Surrogate-model predictions

ML-estimated r²SCAN+rVV10 gives Pd (111) (Fm-3m)/SrNiF6 (11-20) (R-3m) (remark: this method failed a lab check: work of separation) a work of separation of 1.35 J m⁻². ML-estimated r²SCAN+rVV10 predicts that MgCu2 (100) (Fd-3m)/Cu (100) (Fm-3m) has a work of separation of 3.2 J m⁻². ML-estimated r²SCAN+rVV10 predicts that ThCl4 (101) (I41/amd)/RbDyO2 (10-11) (R-3m) has a work of separation of 0.57 J m⁻². ML-estimated r²SCAN+rVV10 gives Pm-3m CuAu3(100) on Pnnm CuSe2(001) a work of separation of 1.82 J m⁻². ML-estimated r²SCAN+rVV10 predicts that P4/mmm FePd(001) on Fd-3m LaPt2(111) has a work of separation of 3.02 J m⁻². ML-estimated r²SCAN+rVV10 gives Cu2SnTe3 (010) (Imm2)/NiB (010) (Cmcm) a work of separation of 1.16 J m⁻². ML-estimated r²SCAN+rVV10 predicts that Nb2GaC (0001) (P63/mmc)/NdHg (111) (Pm-3m) has a work of separation of 3.03 J m⁻². ML-estimated r²SCAN+rVV10 gives P4/mmm CoPt(100) on R-3m Bi3Se4(0001) a work of separation of 2.19 J m⁻². ML-estimated r²SCAN+rVV10 gives Cu (111) (Fm-3m)/ScPt3 (100) (Pm-3m) a work of separation of 3.66 J m⁻². ML-estimated r²SCAN+rVV10 gives FePt (001) (P4/mmm)/Ba2ZrS4 (101) (I4/mmm) (remark: this method failed a lab check: work of separation) a work of separation of 1.1 J m⁻². ML-estimated r²SCAN+rVV10 gives Ti2O3 (0001) (R-3c)/WSi2 (101) (I4/mmm) a work of separation of 2.3 J m⁻². ML-estimated r²SCAN+rVV10 gives P4/mmm MnAl(001) on C2/m Y2Si2O7(110) (remark: this method failed a lab check: work of separation) a work of separation of 1.23 J m⁻². ML-estimated r²SCAN+rVV10 predicts that CoGa (110) (Pm-3m)/Sn (100) (I41/amd) has a work of separation of 1.8 J m⁻². ML-estimated r²SCAN+rVV10 gives Li (110) (Im-3m)/YVO4 (110) (I41/amd) (remark: this method failed a lab check: work of separation) a work of separation of 1.26 J m⁻². ML-estimated r²SCAN+rVV10 predicts that P6/mmm BaAg5(0001) on I4/mmm Ba2SnO4(001) (remark: this method failed a lab check: work of separation) has a work of separation of 0.68 J m⁻². ML-estimated r²SCAN+rVV10 predicts that FeRh (100) (Pm-3m)/GaP (100) (F-43m) (remark: this method failed a lab check: work of separation) has a work of separation of 2.81 J m⁻². ML-estimated r²SCAN+rVV10 predicts that Pb2ZrTiO6 (110) (I4mm) [perovskite (100)]/ZnIn2Se4 (100) (I-4) has a work of separation of 0.32 J m⁻². ML-estimated r²SCAN+rVV10 predicts that Ir (111) (Fm-3m)/LaSF (001) (P4/nmm) (remark: this method failed a lab check: work of separation) has a work of separation of 1.82 J m⁻². ML-estimated r²SCAN+rVV10 predicts that WSi2 (001) (I4/mmm)/PbCl2 (001) (Pnma) (remark: this method failed a lab check: work of separation) has a work of separation of 0.65 J m⁻². ML-estimated r²SCAN+rVV10 gives P21/c Pd7Se2(10-1) on I4/mmm Sr4P2O(001) (remark: this method failed a lab check: work of separation) a work of separation of 1.87 J m⁻². ML-estimated r²SCAN+rVV10 predicts that the Bi (0001)/RhSi (001) (FeSi type) interface (remark: this method has passed no lab check, and failed one on pairs that react) has a work of separation of 0.97 J m⁻². ML-estimated r²SCAN+rVV10 gives Ta2GaC (0001) (P63/mmc)/ZrAl3 (001) (I4/mmm) a work of separation of 4.28 J m⁻². ML-estimated r²SCAN+rVV10 gives TiN (100) (Fm-3m)/K3Sb (10-11) (P63/mmc) (remark: this method failed a lab check: work of separation) a work of separation of 0.35 J m⁻². ML-estimated r²SCAN+rVV10 gives the Rh (111)/TiAl-terminated Ti3AlC (001) (antiperovskite type) interface (remark: this method has passed no lab check, and failed one on pairs that react) a work of separation of 4.83 J m⁻².